Predictions of a model fitted to DFT for materials that may not exist (not simulated directly).

orthorhombic SiPdRh2 (space group P2_12_12_1, orthorhombic) by ML-DFT-r2SCAN → volume-specific absorption cross-section σ_abs/V of a small sphere in H₂O (400–700 nm) 14.7 μm²/μm³
Mg3PdIn2 (space group Cmmm) by ML-DFT-r2SCAN → volume-specific absorption cross-section σ_abs/V of a small sphere in H₂O (400–700 nm) 11.5 μm²/μm³
orthorhombic Mn3Al7ZnSb (space group Pnma, orthorhombic) by ML-DFT-r2SCAN → volume-specific absorption cross-section σ_abs/V of a small sphere in H₂O (400–700 nm) 10.4 μm²/μm³
orthorhombic Ca2Zn2In (space group Cmmm, orthorhombic) by ML-DFT-r2SCAN → volume-specific absorption cross-section σ_abs/V of a small sphere in H₂O (400–700 nm) 27.9 μm²/μm³
monoclinic Pd3Au2In4 (space group C2/m, monoclinic) by ML-DFT-r2SCAN → volume-specific absorption cross-section σ_abs/V of a small sphere in H₂O (400–700 nm) 20.5 μm²/μm³
orthorhombic Nd2Ir3Ge5 (space group Ibam, orthorhombic) by ML-DFT-r2SCAN → volume-specific absorption cross-section σ_abs/V of a small sphere in H₂O (400–700 nm) 12.4 μm²/μm³
hexagonal HfZnGe (space group P-6m2, hexagonal) by ML-DFT-r2SCAN → volume-specific absorption cross-section σ_abs/V of a small sphere in H₂O (400–700 nm) 11.7 μm²/μm³
orthorhombic ZrNbSnPb12Au3 (space group Pca2_1, orthorhombic) by ML-DFT-r2SCAN → volume-specific absorption cross-section σ_abs/V of a small sphere in H₂O (400–700 nm) 11.4 μm²/μm³
tetragonal WPt12Cu3 (space group P4/mmm, tetragonal) by ML-DFT-r2SCAN → volume-specific absorption cross-section σ_abs/V of a small sphere in H₂O (400–700 nm) 11.2 μm²/μm³
HfNi5 (space group P-62m) by ML-DFT-r2SCAN → volume-specific absorption cross-section σ_abs/V of a small sphere in H₂O (400–700 nm) 15.1 μm²/μm³
hexagonal La4C2TeSe (space group P-6m2, hexagonal) by ML-DFT-r2SCAN → volume-specific absorption cross-section σ_abs/V of a small sphere in H₂O (400–700 nm) 9.9 μm²/μm³
SrZr2Te2As4 (space group I4/mmm) by ML-DFT-r2SCAN → volume-specific absorption cross-section σ_abs/V of a small sphere in H₂O (400–700 nm) 15.3 μm²/μm³
tetragonal ScRu2Ag2 (space group P4/mbm, tetragonal) by ML-DFT-r2SCAN → volume-specific absorption cross-section σ_abs/V of a small sphere in H₂O (400–700 nm) 11.2 μm²/μm³
tetragonal YSc4Ir5 (space group P4/mmm, tetragonal) by ML-DFT-r2SCAN → volume-specific absorption cross-section σ_abs/V of a small sphere in H₂O (400–700 nm) 23.6 μm²/μm³
orthorhombic RaSbF (space group Cmcm, orthorhombic) by ML-r2SCAN+rVV10 → volume-specific absorption cross-section σ_abs/V of a small sphere in H₂O (400–700 nm) 25.4 μm²/μm³
tetragonal TaMgZn (space group I4mm, tetragonal) by ML-DFT-r2SCAN → volume-specific absorption cross-section σ_abs/V of a small sphere in H₂O (400–700 nm) 11.8 μm²/μm³